Formula; Symmetry; System; Functional; Remark; Result
GeOSe; P21/c, no. 14; -; ML-r²SCAN and r²SCAN+rVV10; -; static dielectric constant 7.0
amorphous Hf62Zr31H7 oxide; -; -; ML-r²SCAN+rVV10; a learned potential made the glass; E 144 GPa
MnVYSi2; I-4m2, no. 119; -; ML-DFT-r2SCAN; -; ρ(300 K) 44.8 μΩ cm
Ag6Na3Te6Se8S4 (31-1); C2/m, no. 12; -; ML-r²SCAN+rVV10; -; surface energy γ 0.36 J m⁻²
CuZn(110)/Ta2O5(110) interface; -; -; ML-r²SCAN+rVV10 with HSE06 band edges; -; electron injection barrier 1.68 eV
Ta3Sn/SiGe(110) Schottky junction; -; -; ML-r²SCAN with HSE06 band edges; this method failed a lab check; electron injection barrier 0.58 eV
Sc2In2GeO5N2; P63mc, no. 186; -; ML-DFT-r2SCAN; -; modulus of rigidity 84 GPa
TaV4Cr10As16Ir7; F-43m, no. 216; -; ML-DFT-r2SCAN; -; modulus of rigidity 62 GPa
Na7S2Br3 (100); Cmc21, no. 36; -; ML-DFT-r2SCAN; -; ionisation energy 4.59 eV
Nd3Sn6GeTe4Au3S3; R-3m; -; ML-DFT-HSE06; 4f levels left out; predicted energy gap 0.28 eV
Ni2Ga3/AlN(0001) Schottky junction; -; -; ML-DFT-r2SCAN; -; interface energy 2.20 J m⁻²
amorphous Si78Zr22 oxynitride with 17% N; -; -; ML-r²SCAN+rVV10; a learned potential made the glass; E_form -2.72 eV per atom
RhMoV6 (221); Cmmm, no. 65; -; ML-DFT-r2SCAN; -; work function 4.25 eV
monoclinic Ga2O3(100)/CuScO2(11-20) stack; -; -; ML-r²SCAN+rVV10; this method failed a lab check; work of separation (WoS) 1.14 J m⁻²
LaAlGe3; R3m; neutral Ge vacancy, Ge-rich; ML-DFT-r2SCAN; -; energy of formation 0.59 eV
Si2Se3S; Cm, no. 8; N_Se; ML-DFT-HSE06; further charges may be stable; acceptor ionization energy (0/−1) 1.04 eV
AgErS2; Pm, no. 6; Er_i; ML-r²SCAN with HSE06 band edges; "further charges may be stable; 4f levels left out"; ε(+1/0) − Ev 2.18 eV
TaBe3BO7; R3m, no. 160; 300 K; ML-DFT-r2SCAN; -; phonon thermal conductivity of the isotopically pure crystal 30.6 W m-1 K-1
amorphous SiO2-BaO-P2O5-GeO2 (20.2 mol% BaO, 9.6 mol% GeO2 and 6.4 mol% P2O5, balance SiO2); -; -; ML-r²SCAN with HSE06's shift; "a learned potential made the glass; this method failed a lab check"; predicted Tauc optical gap 6.18 eV
SrAs2F12; P-1, no. 2; -; ML-r²SCAN and r²SCAN+rVV10; -; static dielectric constant 5.29
Rb3Cs7B3SbF24; P-1, no. 2; -; ML-DFT-r2SCAN; -; electron effective mass 2.30 m_e
junction between Zn0.875Mg0.125Se0.25Te0.75 and CdTe0.6875Se0.3125, pseudomorphic on ZnTe(001); -; -; ML-HSE06 + SOC; this method failed a lab check; valence band step from CdSe0.3125Te0.6875 to Zn0.875Mg0.125Se0.25Te0.75 -0.17 eV
magnesium metal; Fm-3m, no. 225; dilute Ca impurity; ML-DFT-r2SCAN; -; ΔH_sol (elemental solute reference) 0.28 eV
Cu3ScBa2O6; P4/mmm, no. 123; V_Ba⁰, Ba-rich growth conditions; ML-DFT-r2SCAN; -; energy of formation 6.70 eV
amorphous Ge21Se58S21; -; -; ML-r²SCAN with HSE06's shift; "a learned potential made the glass; this method failed a lab check"; predicted Tauc optical gap 1.89 eV
YH2/Ga2AsSb(001) Schottky junction; -; -; ML-DFT-r2SCAN; -; interface energy -0.32 J m⁻²
HfC; Fm-3m; -; ML-DFT-r2SCAN; -; intraband plasma frequency 3.65 eV
junction between β-AlGa0.75In0.25O3 and β-Al0.75In0.5Ga0.75O3, pseudomorphic on β-In0.25Ga1.75O3(010); -; -; an ML model of a dielectric-dependent hybrid + SOC; this method failed a lab check; conduction band step from β-AlIn0.25Ga0.75O3 to β-Al0.75In0.5Ga0.75O3 -0.58 eV
amorphous Na2O/TiO2-doped SiO2 (11.7 mol% Na2O and 5.6 mol% TiO2); -; -; ML-r²SCAN+rVV10; a learned potential made the glass; E_form -2.90 eV per atom
boron disulfide; P21/c, no. 14; As_S; ML-DD-RSH-CAM; further charges may be stable; ε(+1/0) − Ev 0.95 eV
junction between Ga0.875Al0.125As and GaP0.375As0.625, pseudomorphic on GaAs(001); -; -; ML-HSE06 + SOC; this method failed a lab check; conduction band step from Al0.125Ga0.875As to GaAs0.625P0.375 0.14 eV
Sc(0001)/CoSi(001) interface; -; -; ML-r²SCAN+rVV10; this method failed a lab check; interfacial cleavage energy 4.02 J m⁻²